Machine-learning estimates, not calculations

- rhombohedral Ni3Se2(10-11) deposited on tetragonal CdSiAs2(101): ML-predicted r²SCAN+rVV10 (remark: this method failed a lab check: work of separation) work of separation 0.6 J m⁻²